Surrogate-model predictions for known or invented materials (not first-principles results).

Within ML-r²SCAN+D3, Ge₂₁Si₁₄Te₆₅ glass (remark: a learned potential made the glass) is found to have an estimated energy gap excluding band tails of 1.04 eV.

Within ML-r²SCAN+D3, amorphous As14Ga13Te73 (remark: a learned potential made the glass) is found to have an estimated energy gap excluding band tails of 0.94 eV.

Within ML-HSE06, amorphous As23Ge21Te28Se28 (remark: a learned potential made the glass) is found to have an estimated energy gap excluding band tails of 1.65 eV.

Within ML-HSE06, Sb₂₄As₁₄Ge₁₂S₃₅Te₁₅ glass (remark: a learned potential made the glass) is found to have an estimated energy gap excluding band tails of 1.81 eV.

Within ML-HSE06, Ge₃₃Ga₂₃Si₅Se₃₉ glass (remark: a learned potential made the glass) is found to have an estimated energy gap excluding band tails of 1.91 eV.

Within ML-r²SCAN+D3, As₁₅Se₆₁Te₂₄ glass (remark: a learned potential made the glass) is found to have an estimated energy gap excluding band tails of 1.25 eV.

56SrO-44SiO₂ glass (mol%) was studied in ML-HSE06 (remark: a learned potential made the glass), where its estimated bandgap with tail states equals 5.15 eV.

Te₁₁S₈₉ glass was studied in ML-r²SCAN+D3 (remark: a learned potential made the glass), where its estimated energy gap excluding band tails equals 1.99 eV.